{"compound": "melt-quenched amorphous Si0.95Y0.05O0.343N1.088", "method": "ML-r²SCAN with HSE06's shift", "remark": "a learned potential made the glass; this method failed a lab check", "estimated Tauc gap [eV]": 4.6}
{"compound": "PtSe", "space_group": "R-3c, no. 167", "method": "ML-HSE06 hybrid DFT", "estimated Eg [eV]": 0.1}
{"compound": "melt-quenched amorphous 37.9Al2O3-40HfO2-22.1SiO2 (mol%)", "method": "ML-r2SCAN meta-GGA", "remark": "a learned potential made the glass", "low-frequency dielectric constant": 10}
{"compound": "Ba4CoRe2O12", "space_group": "R-3m, no. 166", "system": "at 300 K", "method": "ML-r²SCAN+U", "isotopically pure lattice thermal conductivity [W m-1 K-1]": 3.0}
{"compound": "V12ReOs3", "space_group": "P2/m, no. 10", "system": "(11-1) slab", "method": "ML-RPBE", "E_ads of N2 (RPBE) [eV]": -2.1}
{"compound": "NbNi2B2", "space_group": "Pmmn, no. 59", "system": "(101) slab", "method": "ML-r2SCAN meta-GGA", "surface energy per unit area [J m-2]": 2.7}
{"compound": "a-Co65B29Ga6", "method": "ML-r2SCAN meta-GGA", "remark": "a learned potential made the glass", "ΔE_form [eV/atom]": 0.0}
{"compound": "Sr2NpHfS6", "space_group": "P21/c, no. 14", "system": "S-site vacancy (V_{S}), in the growth that favours it most", "method": "ML-r²SCAN with HSE06 band edges", "remark": "further charges may be stable", "E_form (EF at midgap) [eV]": 1.0}
{"compound": "Nd3Mg2O", "space_group": "Amm2, no. 38", "method": "ML-r2SCAN meta-GGA", "bulk modulus [GPa]": 50}
{"compound": "MnFeTeO5", "space_group": "P2/c, no. 13", "system": "tellurium–manganese anti-site defect pair, charge: 0", "method": "ML-r²SCAN+U", "E_f (close antisite pair) [eV]": 1.9}
{"compound": "KLiAgSbS4", "space_group": "I-4, no. 82", "method": "ML-r²SCAN+rVV10", "bulk modulus [GPa]": 33}
{"compound": "Ga3Fe12Cu4Ge11", "space_group": "R3m", "method": "ML-r2SCAN meta-GGA", "bulk modulus [GPa]": 114}
{"compound": "ZrPd3Si3", "space_group": "Cmcm", "method": "ML-r2SCAN meta-GGA", "bulk modulus [GPa]": 170}
{"compound": "Sc4Ag3Au", "space_group": "P4/mmm, no. 123", "method": "ML-r2SCAN meta-GGA", "ρ(300 K) [uOhm cm]": 22}
{"compound": "amorphous Hf47Al22Zr17Ta14 oxide", "method": "ML-r²SCAN+rVV10", "remark": "a learned potential made the glass", "ΔE_form [eV/atom]": -3.5}
{"compound": "bcc Mo", "system": "Cu at infinite dilution", "method": "ML-r2SCAN meta-GGA", "heat of solution ΔH_sol from the pure element [eV]": 1.1}